Output of a DFT surrogate for materials that may not exist (not first-principles results)

We ran ML-r²SCAN on amorphous (La2O3)0.345(HfO2)0.592(Sc2O3)0.063 (remark: a learned potential made the glass) and found that its zero-frequency dielectric constant is 22.4.
We ran an ML model of a dielectric-dependent hybrid + spin-orbit coupling on the β-AlGaO3/β-Al0.5In0.25Ga1.25O3 interface on a (−201) β-Al1.25In0.5Ga0.25O3 substrate (remark: this method failed a lab check) and found that its conduction band step from β-AlGaO3 to β-Al0.5In0.25Ga1.25O3 is -0.50 eV.
We ran ML-HSE06 + spin-orbit coupling on the InGaN (6.25% In)/MgZnO (12.5% Mg) interface on a (0001) GaN substrate (remark: this method failed a lab check) and found that its conduction band step from In0.0625Ga0.9375N to Mg0.125Zn0.875O is -0.03 eV.
When amorphous Zr41La24Al23Nb12 oxide is calculated with ML-r2SCAN+rVV10 (remark: a learned potential made the glass), the mass density is 5.22 g/cm^3.
We ran ML-r2SCAN+rVV10 on a stack of two NaSiPO3F(OH) monolayers (remark: this method failed a lab check) and found that its separation energy per unit area is 0.385 J/m2.
We ran ML-r²SCAN on Ir6RuZn [#221] and found that its shear modulus of elasticity is 184 GPa.
When amorphous (TiO2)0.63(La2O3)0.315(Ta2O5)0.055 is calculated with ML-r2SCAN+rVV10 (remark: a learned potential made the glass), the mass density is 5.57 g/cm^3.
When amorphous Fe73P22Cr5 is calculated with ML-r²SCAN (remark: a learned potential made the glass; the modulus is about 15% above a fully relaxed glass's), the E-modulus is 148 GPa.
We ran ML-r2SCAN+U on MnLiGeF5 [#15] and found that its electron effective mass m* is 1.91 m0.
When MoCdF6 [#148] is calculated with ML-GW (G0W0@r2SCAN), the predicted electronic band gap is 3.44 eV.
We ran ML-r2SCAN, without spin-orbit coupling, over all directions on Zn35BaO36 [P3m1] and found that its electron effective mass m* is 0.240 m0.
We ran ML-r2SCAN+rVV10 on cubic Cu3Au(100) grown on tetragonal HgI2(001) (remark: this method failed a lab check) and found that its work of separation per unit area is 0.99 J/m2.
We ran ML-r²SCAN on WN on GaAs(110) and found that its interfacial energy γ is -0.76 J/m2.
When the (320) surface of LaSiP2F [Pca21] is calculated with ML-r²SCAN, the valence band maximum below the vacuum level is 4.77 eV.
We ran ML-RPBE on the (110) surface of LiRu3Ga4 [Im-3m] and found that its Ead of H using RPBE is -0.45 eV.
When AlNa2F5 [#47] is calculated with ML-r²SCAN, the total (electronic + ionic) dielectric constant is 5.08.
When the β-(Al0.75In0.25)2O3/β-Al0.5In0.5GaO3 interface on a (001) β-Ga2O3 substrate is calculated with an ML model of a dielectric-dependent hybrid + spin-orbit coupling (remark: this method failed a lab check), the valence band step from β-Al0.5In0.5GaO3 to β-Al1.5In0.5O3 is -0.50 eV.
When amorphous Ga21Sb10Se54S15 is calculated with ML-r2SCAN with HSE06's shift (remark: a learned potential made the glass; this method failed a lab check), the predicted Tauc gap is 1.44 eV.
When amorphous (B2O3)0.686(Y2O3)0.219(GeO2)0.095 is calculated with ML-r2SCAN+rVV10 (remark: a learned potential made the glass), the energy of formation from the elements is -2.83 eV atom⁻¹.
We ran ML-r2SCAN+rVV10 with HSE06 band edges on a film of cubic FeNi3(111) on trigonal CaMg2Bi2(0001) (remark: this method failed a lab check) and found that its Schottky barrier height for electrons is 0.38 eV.
When the (11-21) surface of Rh7Au2 [P-31m] is calculated with ML-r2SCAN+rVV10, the work function is 5.24 eV.
We ran ML-r2SCAN+rVV10 on ZrPdF8 [#31] and found that its formation enthalpy is -2.69 eV atom⁻¹.
When the SrSn0.75Ti0.25O3/KTa0.75Nb0.25O3 interface on a (001) BaZr0.75Ti0.25O3 substrate is calculated with an ML model of a dielectric-dependent hybrid + spin-orbit coupling (remark: this method failed a lab check), the valence band step from KTa0.75Nb0.25O3 to SrSn0.75Ti0.25O3 is -0.40 eV.
When SrCa9Zn4B2O17 [C2] is calculated with ML-r²SCAN, the formation enthalpy is -2.73 eV atom⁻¹.
We ran ML-r2SCAN with HSE06's shift on amorphous (ZrO2)0.714(ZnO)0.205(B2O3)0.081 (remark: a learned potential made the glass; this method failed a lab check) and found that its predicted Tauc gap is 5.13 eV.
When a film of orthorhombic ScGe(001) on hexagonal MoSe2(0001) is calculated with ML-r2SCAN+rVV10 with HSE06 band edges (remark: this method failed a lab check), the Schottky barrier height for electrons is 0.32 eV.
We ran ML-r2SCAN+rVV10 with HSE06 band edges on a film of Ir(111) on In2O3(01−12) (corundum structure) and found that its Schottky barrier height for electrons is 0.17 eV.
When amorphous As39Te38Se23 (at.%) is calculated with ML-r2SCAN with HSE06's shift (remark: a learned potential made the glass; this method failed a lab check), the predicted Tauc gap is 0.90 eV.
We ran ML-r²SCAN on Mn2Pd5Al [P4/mmm] and found that its predicted electronic band gap is 0.00 eV.
When Zn2Ir5 [#166] is calculated with ML-r²SCAN, the predicted electronic band gap is 0.00 eV.
When amorphous (La2O3)0.923(ZrO2)0.077 is calculated with ML-r2SCAN with HSE06's shift (remark: a learned potential made the glass; this method failed a lab check), the predicted Tauc gap is 4.87 eV.
We ran ML-r2SCAN+rVV10 on HgNiDy [#187] (remark: 4f levels left out) and found that its predicted electronic band gap is 0.00 eV.